Surrogate-model predictions

[ML-predicted r2SCAN+rVV10] Pm3̄m CoAl(110) grown on P4/mmm TiAl(110): work of separation = 3.67 J/m²
[ML-predicted r2SCAN+rVV10] P63/mmc NiAs(10-10) on Pm-3m ScPd3(110): work of separation = 2.67 J/m²
[ML-predicted r2SCAN+rVV10] Im3̄m Fe(110) grown on P6₃/mmc MnSb(101̄0): work of separation = 2.92 J/m²
[ML-predicted r2SCAN+rVV10] Pnma NiSi(011) on R-3m Sr2NI(10-11) (remark: this method failed a lab check: work of separation): work of separation = 0.77 J/m²
[ML-predicted r2SCAN+rVV10] Fm3̄m HoTe(100) grown on P4̄m2 Ga₂AsP(100) [zincblende (110)] (remark: this method failed a lab check: work of separation): work of separation = 0.92 J/m²
[ML-predicted r2SCAN+rVV10] Cmcm BaPd(111) grown on R3̄m NaRhO₂(0001) (remark: this method failed a lab check: work of separation): work of separation = 0.92 J/m²
[ML-predicted r2SCAN+rVV10] P4mm PbTiO₃(210) grown on Pm3̄m BaZrO₃(100): work of separation = 1.79 J/m²
[ML-predicted r2SCAN+rVV10] R3̄ SbI₃(0001) grown on Pmn2₁ Cu₂CdSiS₄(010): work of separation = 0.25 J/m²
[ML-predicted r2SCAN+rVV10] I-4 Zr3Te(110) on Pm-3m TiIr3(100): work of separation = 5.79 J/m²
[ML-predicted r2SCAN+rVV10] P6/mmm YB₂(101̄1) grown on I4/mmm K₂UO₄(001) (remark: this method failed a lab check: work of separation): work of separation = 0.73 J/m²
[ML-predicted r2SCAN+rVV10] R3̄m Bi(0001) grown on Fm3̄m Ir(111): work of separation = 1.7 J/m²
[ML-predicted r2SCAN+rVV10] P6₃/mmc Sr(101̄0) grown on P6₃/mmc MoSe₂(0001) (remark: this method failed a lab check: work of separation): work of separation = 0.97 J/m²